A fitted model's guesses for known or invented materials (not calculations):

Q: What does ML-r2SCAN+U+rVV10 give for a (100) slab of TiO(TeO4) [P4/n, #85]?
A: The ionization energy is 8.7 eV.

Task: estimate the ML-r2SCAN+rVV10 result for Al3Te3I [Pnma, #62].
Answer: m_h* 1.4 m_0